Estimates from a network trained on simulations for materials that may not exist (not first-principles results):

crystal & symmetry & system & functional & remark & result \\
\hline
PtCuSb₂ & P-3m1, trigonal & - & ML-r²SCAN & - & isochoric specific heat at 298 K 0.192 J/(g K) \\
amorphous Si73Al15Ni12 oxynitride with 20% N & - & - & ML-r2SCAN with HSE06's shift & a learned potential made the glass; this method failed a lab check & refractive index at 633 nm 1.649 \\
ZnMnS2 & P3m1 & (0001) surface & ML-r²SCAN & - & predicted gap at face 1.83 eV \\
AuZr2I8 & P-1 & - & ML-r2SCAN+rVV10 & - & cohesive energy 3.37 eV/atom \\
InAs(110) contacted by TaNi₂Ga & - & - & ML-r2SCAN with HSE06 band edges & this method failed a lab check & hole barrier 0.75 eV \\
SrLa₂B₁₈ & P4/mmm, tetragonal & - & ML-r²SCAN & - & permittivity at 633 nm (ε2) 1.0 \\
MgZnGa4Ge2As8 & Pm & - & ML-r²SCAN & - & Young's modulus 103 GPa \\
Mg₂NbNi₃Sb₃ & Cc, monoclinic & - & ML-r²SCAN & - & distance to the next valence band 0.045 eV \\
Mg8Ga12Ag3SnRh16 & Cmcm & - & ML-r²SCAN & - & width of hyperbolic range 0.000 eV \\
Tm₂MgInGa₂S₇ & P2/c, monoclinic & - & ML-r²SCAN & - & hole mass (along c) 1.69 m_e \\
Hf₄SeSN₄ & R3m, rhombohedral & - & ML-r²SCAN & - & vibrational free energy (298 K) 24 meV/atom \\
Mg₃Mn₅Al₁₂Ge₆Ru₁₀ & Pnma, orthorhombic & - & ML-r²SCAN & - & elastic constant (C13) 84 GPa \\
BiAsFSe₃ & C2/m, monoclinic & - & ML-r2SCAN+SOC & - & valence spin splitting coefficient α 0.0000 eV Å \\
Na2AlIO6 & R3 & - & ML-r2SCAN shifted to the HSE06 gap & - & direct absorption at 589 nm 0.0 per μm \\
Cs₁₂In₃Ag₃I₂Br₂₂ & C2/c, monoclinic & - & ML-r2SCAN+rVV10 & - & predicted least direct gap 2.07 eV \\
HfGe2 on InAs(001) & - & - & ML-r2SCAN with HSE06 band edges & this method failed a lab check & hole barrier 0.71 eV \\
TaZn₂Ge & I4/mmm, tetragonal & - & ML-r²SCAN & - & mean interband ε2 from 800 to 2500 nm 17.1 \\
FrPuF5 & C2/c & - & ML-r2SCAN shifted to the HSE06 gap & - & refractive index at 589 nm 1.50 \\
I-42d CuAlS2(110) on Pnma LaRhO3(001), fit 2 & - & - & ML-r2SCAN+rVV10 with HSE06 band edges & - & conduction offset (film less substrate) 1.43 eV \\
NaSbF₆ (sodium hexafluoroantimonate) & R-3, rhombohedral & - & ML-r²SCAN & - & r2SCAN gap without the coupling 6.37 eV \\
Mg(0001) on an ilmenite-type MgTiO₃(0001) substrate & - & - & ML-r2SCAN+rVV10 & - & spacing 1.79 Å \\
Cs₄Al₂S₅ & P-1, triclinic & - & ML-r2SCAN+rVV10 & - & gap slope with pressure 133 meV/GPa \\
Ni2GaAlS5 & C2/m & - & ML-r2SCAN+rVV10 & - & predicted band gap with spin-orbit coupling 0.69 eV \\
Sc₂Fe₂CAs₂ & P-6m2, hexagonal & - & ML-r²SCAN & - & resistivity times mean free path along best axis 30.5 ×10⁻¹⁶ Ω m² \\